Machine-learning estimates, not calculations

zinc blende GaAs, migration of the P$_{\mathrm{As}}$–V$_{\mathrm{As}}$ pair, charge state -2 | ML-r2SCAN | migration barrier 2.57 eV
cubic InP (space group F$\bar{4}$3m, cubic), O$_{\mathrm{i}}$-Ba$_{\mathrm{In}}$ pair | ML-estimated HSE06 (remark: shallow levels aren't counted) | E(0/−1) - E$_{VBM}$ 0.39 eV
4H-SiC (space group P6$_3$mc, hexagonal), Li$_{\mathrm{i}}$-H$_{\mathrm{i}}$ pair | estimated HSE06 (remark: shallow levels aren't counted) | E(+2/0) - E$_{VBM}$ 1.22 eV
α-Al2O3 (space group R-3c), Y on Al's site next to interstitial Ni | ML-estimated HSE06 | E$_{bind}$ (isolated defects minus complex) for (Y$_{\mathrm{Al}}$–Ni$_{\mathrm{i}}$)$^{•••}$ formed from Y$_{\mathrm{Al}}^{×}$ + Ni$_{\mathrm{i}}^{•••}$ 0.31 eV
fcc Al, migration of the N$_{\mathrm{Al}}$–V$_{\mathrm{Al}}$ pair | ML-r2SCAN | migration barrier 1.53 eV
ordered Hf$_{0.5}$Zr$_{0.5}$O$_2$ (space group Pc, monoclinic), Te$_{\mathrm{O}}$-P$_{\mathrm{O}}$ pair, ordered alloy | ML-predicted HSE06 | E$_{bind}$ (isolated defects minus complex) for (P$_{\mathrm{O}}$–Te$_{\mathrm{O}}$)$^{•••}$ formed from P$_{\mathrm{O}}^{•••}$ + Te$_{\mathrm{O}}^{×}$ 1.5 eV
cubic Y2O3 (space group Ia-3), interstitial Cu next to interstitial O | ML-estimated HSE06 | E$_{bind}$ (isolated defects minus complex) for (Cu$_{\mathrm{i}}$–O$_{\mathrm{i}}$)$^{×}$ formed from Cu$_{\mathrm{i}}^{••}$ + O$_{\mathrm{i}}$′′ 1.5 eV
beta-Ga$_2$O$_3$ (space group C2/m, monoclinic), V$_{\mathrm{O}}$-Mo$_{\mathrm{Ga}}$ pair | ML-estimated HSE06 | E$_{bind}$ (isolated defects minus complex) for E$_F$ = E$_v$ + E$_g$/2 -0.64 eV
diamond-cubic Ge (space group Fd$\bar{3}$m, cubic), Co$_{\mathrm{i}}$-Ga$_{\mathrm{Ge}}$ pair | ML-estimated HSE06 | E$_{bind}$ (isolated defects minus complex) for p-type limit, E$_F$ = E$_v$ 0.42 eV
Si2N2O (space group Cmc21), Sc on Si's site next to W on Si's site | ML-estimated HSE06 | E$_{bind}$ (isolated defects minus complex) for p-type limit, E$_F$ = E$_v$ 0.62 eV
ZrO2 (space group P42/nmc), W migration by the interstitial mechanism, tetragonal, charge 0 | ML-estimated r2SCAN | migration barrier 1.84 eV
A-La$_2$O$_3$, Ti$_{\mathrm{La}}$-C$_{\mathrm{La}}$ pair | ML-HSE06 | E$_{bind}$ (isolated defects minus complex) for (C$_{\mathrm{La}}$–Ti$_{\mathrm{La}}$)′′′′′ formed from C$_{\mathrm{La}}$′′′′′ + Ti$_{\mathrm{La}}^{×}$ 0.76 eV